Approximate values from a learned model for known or invented materials (not simulated directly).

We ran ML-r2SCAN+rVV10 on SrSiCl6 (space group R-3m) and found that its bulk modulus is 29 GPa. When Sr2V7Ti2In3C3O2 (space group P4mm) is calculated with ML-r²SCAN, the bulk modulus is 99 GPa. We ran ML-r2SCAN+rVV10 on Cs2Al3ZnInSe8 (space group I-42d) and found that its bulk modulus is 31 GPa. We ran ML-r2SCAN+U+rVV10 on CuHF₄ (space group P4̄2c, no. 112) and found that its bulk modulus is 49 GPa. We ran ML-r2SCAN+U on Ni₈InB₁₅O₃₂ (space group P1, no. 1) and found that its bulk modulus is 203 GPa. We ran ML-r²SCAN on Au₂B₂SeS₃ (space group C2, no. 5) and found that its bulk modulus is 98 GPa. We ran ML-r²SCAN on TaReLa4 (space group Pmma) and found that its bulk modulus is 45 GPa. We ran ML-r²SCAN on KScGeO₄ (space group Pnma, no. 62) and found that its bulk modulus is 101 GPa. We ran ML-GGA-PBEsol on Rb₃NbSi₉Ag₆O₂₉ (space group I4̄2m, no. 121) and found that its bulk modulus is 60 GPa. We ran ML-r²SCAN on BaMg2C2 (space group P-3) and found that its bulk modulus is 51 GPa. We ran ML-r2SCAN+U on Mg₁₆V₈O₃₁ (space group P1, no. 1) and found that its bulk modulus is 162 GPa. When Ti₂AsTe₂ (space group R3̄m, no. 166) is calculated with ML-r²SCAN, the bulk modulus is 33 GPa. When Ir2Si (space group Pnma) is calculated with ML-LDA, the bulk modulus is 325 GPa. We ran ML-r2SCAN+rVV10 on Cs₂WO(O₂)F₄ (space group Cmc2₁, no. 36) and found that its bulk modulus is 24 GPa. When Ag₃Au₃Ge₄Si₆P₁₂ (space group R3m, no. 160) is calculated with ML-r²SCAN, the bulk modulus is 84 GPa. When Sr2MgO2Br2 (space group I4/mmm) is calculated with ML-r2SCAN+rVV10, the bulk modulus is 51 GPa.